Surrogate-model predictions for real and hypothetical materials (not calculations).

tetragonal Nb3AlZr2 (P4/mmm) by ML-DFT (r2SCAN) (remark: probably metallic, and in good metals electrons carry most of the heat) -> minimum lattice thermal conductivity 0.77 W/(m K)
rhombohedral Mg2AlGa6Si4Ag6Ir2 (R-3m) by ML-DFT (r2SCAN) (remark: probably metallic, and in good metals electrons carry most of the heat) -> minimum lattice thermal conductivity 0.72 W/(m K)
trigonal Fe3AgAu4 (P-3m1) by ML-DFT (r2SCAN) (remark: probably metallic, and in good metals electrons carry most of the heat) -> minimum lattice thermal conductivity 0.59 W/(m K)
hexagonal SbAsP2N2 (P-6) by ML-DFT (r2SCAN) -> minimum lattice thermal conductivity 0.65 W/(m K)
monoclinic Rb2ThS3 (C2/m) by ML-r²SCAN+rVV10 -> minimum lattice thermal conductivity 0.44 W/(m K)
monoclinic Y2HfPd4Bi4 (Pm) by ML-DFT (r2SCAN) (remark: probably metallic, and in good metals electrons carry most of the heat) -> minimum lattice thermal conductivity 0.47 W/(m K)
Dy3FeBiS7 (P63) by ML-DFT (r2SCAN) -> minimum lattice thermal conductivity 0.61 W/(m K)
rhombohedral BaMgPt2 (R-3m) by ML-DFT (r2SCAN) (remark: probably metallic, and in good metals electrons carry most of the heat) -> minimum lattice thermal conductivity 0.45 W/(m K)
monoclinic Tm2W2C3 (C2/m) by ML-DFT (r2SCAN) (remark: probably metallic, and in good metals electrons carry most of the heat) -> minimum lattice thermal conductivity 1.1 W/(m K)
orthorhombic Y2Ni2Si (Immm) by ML-DFT (r2SCAN) (remark: probably metallic, and in good metals electrons carry most of the heat) -> minimum lattice thermal conductivity 0.83 W/(m K)
tetragonal Fe6Co10Ge2Ir7F (I-4m2) by ML-DFT (r2SCAN) (remark: probably metallic, and in good metals electrons carry most of the heat) -> minimum lattice thermal conductivity 1.0 W/(m K)
orthorhombic ZrGa2Bi (Ama2) by ML-DFT (r2SCAN) (remark: probably metallic, and in good metals electrons carry most of the heat) -> minimum lattice thermal conductivity 0.61 W/(m K)
monoclinic Ba3Zn2Si4 (C2/m) by ML-DFT (r2SCAN) (remark: probably metallic, and in good metals electrons carry most of the heat) -> minimum lattice thermal conductivity 0.69 W/(m K)
hexagonal DyCuIn (P63/mmc) by ML-DFT (r2SCAN) (remark: probably metallic, and in good metals electrons carry most of the heat) -> minimum lattice thermal conductivity 0.59 W/(m K)
tetragonal LaScNi21B18 (I4/mcm) by ML-DFT (r2SCAN) (remark: probably metallic, and in good metals electrons carry most of the heat) -> minimum lattice thermal conductivity 1.9 W/(m K)
rhombohedral Al5Zn10Fe3Rh18 (R3) by ML-DFT (r2SCAN) (remark: probably metallic, and in good metals electrons carry most of the heat) -> minimum lattice thermal conductivity 1.2 W/(m K)
hexagonal LaRe3O12 (P63/m) by ML-r²SCAN+rVV10 -> minimum lattice thermal conductivity 0.48 W/(m K)
orthorhombic La3Sc6HgO5 (Immm) by ML-DFT (r2SCAN) (remark: probably metallic, and in good metals electrons carry most of the heat) -> minimum lattice thermal conductivity 0.9 W/(m K)
PdFe2Cu20 (Fd-3m) by ML-DFT (r2SCAN) (remark: probably metallic, and in good metals electrons carry most of the heat) -> minimum lattice thermal conductivity 1.1 W/(m K)
hexagonal Sc4Sn2N (P-6m2) by ML-DFT (r2SCAN) (remark: probably metallic, and in good metals electrons carry most of the heat) -> minimum lattice thermal conductivity 0.9 W/(m K)
trigonal BaSn2Po3 (P-3m1) by ML-r²SCAN+rVV10 -> minimum lattice thermal conductivity 0.32 W/(m K)
rhombohedral Lu2(TiN2)3 (R32) by ML-DFT (r2SCAN) -> minimum lattice thermal conductivity 1.6 W/(m K)
orthorhombic TaCu2AsO7 (Pbca) by ML-DFT (r2SCAN) -> minimum lattice thermal conductivity 1.4 W/(m K)
tetragonal Mg5Rh4Al (P4/mmm) by ML-DFT (r2SCAN) (remark: probably metallic, and in good metals electrons carry most of the heat) -> minimum lattice thermal conductivity 1.0 W/(m K)